{"formula": "Al2TeSe2", "sg": "Cc, No. 9", "xc": "ML-GW (G0W0 from HSE06)", "predicted E_gap [eV]": 3.50}
{"formula": "EuC10", "sg": "Im-3, No. 204", "xc": "ML-r2SCAN, from the Fermi surface", "⟨ωp⟩ [eV]": 1.31}
{"formula": "Hg2TeS", "sg": "P-4m2", "xc": "ML-r2SCAN+rVV10", "enthalpy of formation [eV/atom]": -0.15}
{"formula": "P4/nmm CaHBr(001) on Ima2 Ca2Al2O5(010)", "xc": "ML-r2SCAN+rVV10 with HSE06 band edges", "valence-band offset (CaHBr minus Ca2Al2O5) [eV]": -0.26}
{"formula": "Ti8CoAg3", "sg": "P4/mmm, No. 123", "xc": "ML-PBEsol", "bulk resistivity at room temperature [micro-ohm cm]": 28.7}
{"formula": "amorphous HfO2–Sc2O3–La2O3 (65.8 mol% HfO2, 20.1 mol% Sc2O3, 14.1 mol% La2O3)", "xc": "ML-r2SCAN+rVV10", "remark": "a learned potential made the glass", "ΔEf [eV/atom]": -3.77}
{"formula": "YI3", "sg": "R-3", "xc": "ML-r2SCAN+rVV10", "remark": "without LO-TO splitting", "maximum zone-center phonon frequency (no LO-TO splitting) [cm^-1]": 187}
{"formula": "Y4Sb3", "sg": "R-3m, No. 166", "case": "(01-15) surface", "xc": "ML-r2SCAN+rVV10", "surface energy per unit area [J/m^2]": 0.91}
{"formula": "PrPt2B2C", "sg": "I4/mmm, No. 139", "xc": "ML-r²SCAN", "remark": "4f levels left out", "predicted E_gap [eV]": 0.00}
{"formula": "Ta4TlTe2", "sg": "I4/mmm, No. 139", "xc": "ML-r²SCAN", "ωp [eV]": 3.39}
{"formula": "NiCu", "sg": "Pm-3m", "case": "neutral Ni vacancy, Ni-rich", "xc": "ML-r²SCAN", "energy of formation [eV]": 1.07}
{"formula": "ScPSe4", "sg": "P-1, No. 2", "xc": "ML-r2SCAN+rVV10", "remark": "without LO-TO splitting", "maximum zone-center phonon frequency (no LO-TO splitting) [cm^-1]": 481}
{"formula": "LaGa2 on AlN(10-10)", "xc": "ML-r²SCAN", "interface energy [J/m^2]": 1.75}
{"formula": "TmRu31B32", "sg": "Cm, No. 8", "xc": "ML-r²SCAN", "bulk modulus [GPa]": 316}
{"formula": "U3Cu3Sb4", "sg": "I-43d", "xc": "ML-r²SCAN", "predicted E_gap [eV]": 0.12}
{"formula": "Zn3Ga6Bi4Sb2As6", "sg": "Pm, No. 6", "xc": "ML-r2SCAN+rVV10", "shear modulus [GPa]": 31.8}